formula  symmetry  method  effective mass of holes [m_e]
Ba(OH)I·4H2O  P-1  ML-r2SCAN+rVV10  4.3
C₃H₉GdO₉  P1̄, No. 2  ML-r2SCAN+rVV10  10.6
La₃B₃MoO₁₂  R3̄m, No. 166  ML-r2SCAN+rVV10  2.95
K₂TiTeO₆  R3̄, No. 148  ML-r²SCAN  4.3
La₂NiGeO₆  P2₁/c, No. 14  ML-r2SCAN+U+rVV10  1.83
KSc2TlZn2S6  P-1  ML-r2SCAN+rVV10  0.94
ThS2Br2  C2/m  ML-r2SCAN+rVV10  3.6
Rb6LiP2RhBr16  Cc  ML-r2SCAN+rVV10  7.3
MgAlSbTe  Pmn21  ML-r2SCAN+rVV10  0.55
FrLiMnS₂ (francium lithium manganese sulfide)  Pmma, No. 51  ML-r2SCAN+rVV10  3.9
CdInGaTe₂S₂  P1, No. 1  ML-r2SCAN+rVV10  0.63
LiC₁₀N₂H₆F₄Br₂  P1̄, No. 2  ML-r2SCAN+rVV10  6.2
La2W3O12  C2/c  ML-r²SCAN  6.7
Fr₂PoCl₆  Fm3̄m, No. 225  ML-r2SCAN+rVV10  2.97
Ba₇Sr₉La₆Mn₇O₃₉  Cc, No. 9  ML-r2SCAN+U  13.2
Sr₂IBrF₂  P4mm, No. 99  ML-r²SCAN  1.70
CoVSe₂ (cobalt vanadium selenide)  P2₁/c, No. 14  ML-r2SCAN+rVV10  2.12
NaLiS3  P-1  ML-r²SCAN  1.80
NaSCN·2H₂O  P1̄, No. 2  ML-r2SCAN+rVV10  6.7
Cu₂FeMn₃(PO₄)₆  P1, No. 1  ML-r2SCAN+U  5.6
BaBeZr₂N₄ (barium beryllium zirconium nitride)  Cmcm, No. 63  ML-r²SCAN  1.06
K4Rb2Ge3Br12  Fdd2  ML-r2SCAN+rVV10  1.09
NiTcF₆ (nickel technetium fluoride)  P1̄, No. 2  ML-r2SCAN+U  11.6
Ba2GaAlTe5  Cmc21  ML-r2SCAN+rVV10  0.87